Rough figures, taken from calculations and perturbed at random

{"formula": "ferroelectric orthorhombic hafnium(IV) oxide", "case": "pair made of an Al-for-Hf substitution and a Ti-for-Hf substitution", "xc": "approximate HSE", "E(0/-) - E_VBM [eV]": 0.87}